Machine-learning estimates, not calculations

Task: estimate the ML-predicted HSE06 result for a complex of an O interstitial and a Mn interstitial (Oᵢ–Mnᵢ) in diamond cubic Si [Fd-3m].
Answer: association energy (positive = bound) for Mnᵢ•• + Oᵢ× ⇌ (Mnᵢ–Oᵢ)•• 0.62 eV

Q: What does ML-estimated HSE06 give for a complex of a C interstitial and a Mg-for-Zn substitution (Cᵢ–Mg_Zn) in wurtzite ZnO [P6₃mc] (remark: shallow levels aren't counted)?
A: The ε(+/0) − E_v is 1.8 eV.

Q: What does ML-predicted HSE06 give for a complex of a K interstitial and a Zn-for-Y substitution (Kᵢ–Zn_Y) in cubic Y₂O₃ [Ia-3] (remark: shallow levels aren't counted)?
A: The ε(+/0) − E_v is 0.82 eV.

Task: estimate the ML-estimated HSE06 result for a complex of a Cu interstitial and a Cu interstitial (Cuᵢ–Cuᵢ) in hexagonal La₂O₃ [P-3m1].
Answer: association energy (positive = bound) for Cuᵢ• + Cuᵢ•• ⇌ (Cuᵢ–Cuᵢ)••• 0.09 eV

Task: estimate the ML-HSE06 result for a complex of a Ga-for-In substitution and a Ca-for-In substitution (Ga_In–Ca_In) in bixbyite In₂O₃ [Ia-3].
Answer: association energy (positive = bound) for Ca_In′ + Ga_In× ⇌ (Ca_In–Ga_In)′ 0.07 eV

Task: estimate the estimated HSE06 result for In on Ga's site next to interstitial Ni in wurtzite GaN [P63mc].
Answer: association energy (positive = bound) for In_Ga× + Niᵢ•• ⇌ (In_Ga–Niᵢ)•• 0.02 eV

Q: What does estimated HSE06 give for I hopping between interstitial positions in orthorhombic YF₃ (charge state -1)?
A: The migration barrier is 0.85 eV.

Task: estimate the ML-estimated HSE06 result for a complex of a vanadium interstitial and a Li-for-Ga substitution in beta-Ga₂O₃.
Answer: association energy (positive = bound) for Li_Ga× + vanadiumᵢ••• ⇌ (Li_Ga–vanadiumᵢ)••• 2.1 eV

Q: What does surrogate HSE06 give for a complex of an As-for-Ti substitution and an As-for-O substitution (As_Ti–As_O) in anatase TiO₂?
A: The association energy (positive = bound) for As_O••••• + As_Ti• ⇌ (As_O–As_Ti)•••••• is 0.33 eV.

Task: estimate the ML-estimated HSE06 result for a complex of a N interstitial and a C-for-Si substitution (Nᵢ–C_Si) in zinc-blende SiGe (ordered alloy) (remark: shallow levels aren't counted).
Answer: ε(+/0) − E_v 0.19 eV

Q: What does estimated HSE06 give for S on C's site next to interstitial Ni in 4H-SiC [P63mc] (remark: shallow levels aren't counted)?
A: The ε(2+/+) − E_v is 1.84 eV.

Q: What does ML-predicted HSE06 give for a complex of an Y-for-W substitution and a La-for-W substitution (Y_W–La_W) in 2H-WS₂?
A: The association energy (positive = bound) for neutral pair from neutral constituents is 1.24 eV.

Q: What does estimated HSE06 give for a complex of a Sb-for-Sn substitution and a P-for-O substitution (Sb_Sn–P_O) in rutile SnO₂?
A: The association energy (positive = bound) for P_O× + Sb_Sn• ⇌ (P_O–Sb_Sn)• is 0.28 eV.

Q: What does estimated HSE06 give for a complex of a Zn-for-Si substitution and antisite N on the Si sublattice (Zn_Si–N_Si) in beta-Si₃N₄ (remark: shallow levels aren't counted)?
A: The ε(2-/3-) − E_v is 3.59 eV.

Task: estimate the ML-predicted HSE06 result for C on Zr's site next to interstitial F in monoclinic ZrO2 [P21/c] (remark: shallow levels aren't counted).
Answer: E_c − ε(+/0) 4.35 eV

Q: What does ML-HSE06 give for a complex of a Ti-for-In substitution and a Ca-for-In substitution (Ti_In–Ca_In) in cubic InP [F-43m]?
A: The association energy (positive = bound) for neutral pair from neutral constituents is 1.41 eV.

Task: estimate the ML-HSE06 result for a complex of a W-for-Hf substitution and an As-for-Hf substitution (W_Hf–As_Hf) in monoclinic HfO₂ [P2₁/c].
Answer: association energy (positive = bound) for As_Hf• + W_Hf• ⇌ (As_Hf–W_Hf)•• 0.12 eV

Task: estimate the surrogate HSE06 result for Sn on Ga's site next to interstitial F in zinc-blende GaAs [F-43m].
Answer: association energy (positive = bound) for Sn_Ga• + Fᵢ′ ⇌ (Sn_Ga–Fᵢ)× 0.4 eV

Q: What does ML-estimated HSE06 give for a complex of a Zn-for-Al substitution and a P-for-O substitution (Zn_Al–P_O) in alpha-Al₂O₃?
A: The association energy (positive = bound) for P_O• + Zn_Al′ ⇌ (P_O–Zn_Al)× is 0.95 eV.

Q: What does surrogate r2SCAN give for diffusion of Zn-site Hf via Zn vacancies in zinc-blende ZnS (charge state 0)?
A: The migration barrier is 1.61 eV.

Task: estimate the estimated HSE06 result for a complex of a Na interstitial and a F interstitial (Naᵢ–Fᵢ) in diamond-cubic Ge [Fd-3m].
Answer: association energy (positive = bound) for Fᵢ′ + Naᵢ• ⇌ (Fᵢ–Naᵢ)× 0.53 eV

Task: estimate the surrogate HSE06 result for Be on Ge's site next to interstitial H in α-quartz GeO2 [P3121].
Answer: association energy (positive = bound) for Be_Ge′′ + Hᵢ• ⇌ (Be_Ge–Hᵢ)′ 2.76 eV

Q: What does ML-HSE06 give for a complex of a Sn-for-Al substitution and a Ca-for-Al substitution (Sn_Al–Ca_Al) in zinc-blende AlAs [F-43m] (remark: shallow levels aren't counted)?
A: The E_c − ε(+/0) is 2.04 eV.

Q: What does ML-estimated HSE06 give for Ba on Mo's site next to Sn on Mo's site in 2H-MoS2 [P63/mmc]?
A: The association energy (positive = bound) for Ba_Mo′ + Sn_Mo′ ⇌ (Ba_Mo–Sn_Mo)′′ is 0.62 eV.

Q: What does estimated HSE06 give for a complex of a Sr-for-Si substitution and a F-for-O substitution (Sr_Si–F_O) in sinoite (Si₂N₂O)?
A: The association energy (positive = bound) for F_O′ + Sr_Si′′ ⇌ (F_O–Sr_Si)′′′ is -0.01 eV.

Task: estimate the ML-estimated HSE06 result for Ga on Zr's site next to Hf on Zr's site in ZrSiO4 [I41/amd].
Answer: association energy (positive = bound) for neutral pair from neutral constituents 0.05 eV

Task: estimate the estimated HSE06 result for I on O's site next to Na on Mg's site in MgO [Fm-3m] (remark: shallow levels aren't counted).
Answer: ε(4+/3+) − E_v 0.05 eV

Q: What does ML-estimated HSE06 give for a complex of a Ge-for-Ga substitution and a Br-for-Sb substitution (Ge_Ga–Br_Sb) in zinc-blende GaSb [F-43m] (remark: shallow levels aren't counted)?
A: The ε(2+/+) − E_v is 0.01 eV.

Q: What does surrogate HSE06 give for a complex of a Co interstitial and an O-for-N substitution (Coᵢ–O_N) in wurtzite AlN [P6₃mc] (remark: shallow levels aren't counted)?
A: The ε(0/-) − E_v is 5.37 eV.

Task: estimate the ML-predicted HSE06 result for a complex of antisite O on the Si sublattice and a C-for-Hf substitution (O_Si–C_Hf) in tetragonal HfSiO₄ [I4₁/amd] (remark: shallow levels aren't counted).
Answer: ε(3-/4-) − E_v 5.23 eV

Q: What does ML-predicted r2SCAN give for Ru hopping between interstitial positions in wurtzite BeO (charge state +3)?
A: The migration barrier is 2.48 eV.

Q: What does ML-HSE06 give for a complex of a B-for-Zr substitution and an Al-for-Zr substitution (B_Zr–Al_Zr) in monoclinic HfZrO₄ [Pc] (ordered alloy) (remark: shallow levels aren't counted)?
A: The ε(+/0) − E_v is 0.77 eV.